Estimated by a model fitted to DFT

At the ML-r2SCAN+rVV10 level, CuAl2(101) on LaRhO3(001) (remark: this method failed a lab check: work of separation) shows an interface separation energy of 3.25 J/m².
At the ML-r2SCAN+rVV10 level, BaMoO3(100) on Mo3Te4(01-12) shows an interface separation energy of 0.89 J/m².
At the ML-r2SCAN+rVV10 level, NbSe2(0001) on CdAs2O6(10-11) (remark: this method failed a lab check: work of separation) shows an interface separation energy of 0.26 J/m².
At the ML-r2SCAN+rVV10 level, Pm-3m VRh3(111) on P63/mmc WS2(0001) (remark: this method failed a lab check: work of separation) shows an interface separation energy of 1.57 J/m².
At the ML-r2SCAN+rVV10 level, GaAs(100) on K2PtS2(001) shows an interface separation energy of 0.34 J/m².
At the ML-r2SCAN+rVV10 level, Ti3AlN(110) on IrAs3(110) (remark: this method failed a lab check: work of separation) shows an interface separation energy of 4.45 J/m².
According to ML-r2SCAN+rVV10, NdHg(111) on MgAg(100) has an interface separation energy of 1.73 J/m².
According to ML-r2SCAN+rVV10, Zn(0001) on cubic GeTe(100) (remark: this method failed a lab check: work of separation) has an interface separation energy of 0.67 J/m².
According to ML-r2SCAN+rVV10, TaN(10-11) (P-6m2) on RuB2(110) has an interface separation energy of 4.76 J/m².
According to ML-r2SCAN+rVV10, Si(110) on Xe(111) has an interface separation energy of 0.18 J/m².
According to ML-r2SCAN+rVV10, HgIn(01-12) on NaF(100) (remark: this method failed a lab check: work of separation) has an interface separation energy of 0.3 J/m².
According to ML-r2SCAN+rVV10, Cu3Ge(100) on hexagonal MoTe2(0001) (remark: this method failed a lab check: work of separation) has an interface separation energy of 0.71 J/m².
According to ML-r2SCAN+rVV10, PdHg(110) on Cs2P3(111) (remark: this method failed a lab check: work of separation) has an interface separation energy of 0.63 J/m².
At the ML-r2SCAN+rVV10 level, Bi2Al4O9(010) on Sr2Nb2O7(010) shows an interface separation energy of 0.64 J/m².
At the ML-r2SCAN+rVV10 level, YGa2(0001) on ZnSe(111)A (remark: this method failed a lab check: work of separation) shows an interface separation energy of 2.01 J/m².
According to ML-r2SCAN+rVV10, Pd2B(010) on NiSi2(110) has an interface separation energy of 2.31 J/m².